# Neural-network predictions

Task: estimate the ML-r2SCAN+rVV10 with HSE06 band edges result for hexagonal WC(10-10)/rhombohedral NaYS2(0001) (remark: this method failed a lab check).
Answer: hole injection barrier 0.28 eV

Task: estimate the ML-r2SCAN+rVV10 with HSE06 band edges result for Pmmn Cu3Sn(100) on P41212 TeO2(101) (remark: this method failed a lab check).
Answer: hole injection barrier 2.60 eV

Q: What does ML-r2SCAN+rVV10 with HSE06 band edges give for L12 NbRh3(111)/tetragonal InGaP2(100) [zincblende (110)], coincidence cell 3 (remark: this method failed a lab check)?
A: The hole injection barrier is 1.06 eV.

Q: What does ML-r2SCAN+rVV10 with HSE06 band edges give for tetragonal W5Si3(110)/tetragonal Hg2GeSe4(001) (remark: this method failed a lab check)?
A: The hole injection barrier is 0.92 eV.

Q: What does ML-r2SCAN+rVV10 with HSE06 band edges give for C15 HfMo2(100)/β-Zr2N2S(10-10) (remark: this method failed a lab check)?
A: The hole injection barrier is 1.46 eV.

Q: What does ML-r2SCAN+rVV10 with HSE06 band edges give for fcc Rh(100)/orthorhombic AlGaN2(010) [wurtzite (10-10)], coincidence cell 2 (remark: this method failed a lab check)?
A: The hole injection barrier is 2.01 eV.

Q: What does ML-r2SCAN+rVV10 with HSE06 band edges give for I4/mcm TiSb2(101) on R-3m RbLuO2(0001) (remark: this method failed a lab check)?
A: The hole injection barrier is 0.75 eV.

Task: estimate the ML-r2SCAN+rVV10 with HSE06 band edges result for Cmcm HfGe2(010) on I4/mmm Sr4As2O(001), fit 2 (remark: this method failed a lab check).
Answer: hole injection barrier 1.39 eV

Task: estimate the ML-r2SCAN+rVV10 with HSE06 band edges result for hexagonal Mo2GaC(10-10)/tetragonal Sr2TiO4(001) (remark: this method failed a lab check).
Answer: hole injection barrier 3.29 eV

Q: What does ML-r2SCAN+rVV10 with HSE06 band edges give for tetragonal MoSi2(001)/trigonal CaMg2Sb2(0001) (remark: this method failed a lab check)?
A: The hole injection barrier is 0.41 eV.

Q: What does ML-r2SCAN+rVV10 with HSE06 band edges give for P63/mmc Cr2AlC(0001) on P63/mmc YCuO2(10-10) (remark: this method failed a lab check)?
A: The hole injection barrier is 2.17 eV.

Q: What does ML-r2SCAN+rVV10 with HSE06 band edges give for CrB-type NiB(010)/Nd3NbO7(001) [Cmcm] (remark: this method failed a lab check; 4f levels left out)?
A: The hole injection barrier is 2.62 eV.

Q: What does ML-r2SCAN+rVV10 with HSE06 band edges give for Fm-3m NbN(100) on P4/nmm BaZrN2(001) (remark: this method failed a lab check)?
A: The hole injection barrier is 1.53 eV.

Q: What does ML-r2SCAN+rVV10 with HSE06 band edges give for bcc V(111)/monoclinic MgGeO3(010) (remark: this method failed a lab check)?
A: The hole injection barrier is 4.27 eV.

Task: estimate the ML-r2SCAN+rVV10 with HSE06 band edges result for P63/mmc TiSe(10-10) on F-43m GaAs(110) (remark: this method failed a lab check).
Answer: hole injection barrier 0.62 eV

Q: What does ML-r2SCAN+rVV10 with HSE06 band edges give for hexagonal Ti(10-10)/rhombohedral LaCuO2(01-12) (remark: this method failed a lab check)?
A: The hole injection barrier is 2.79 eV.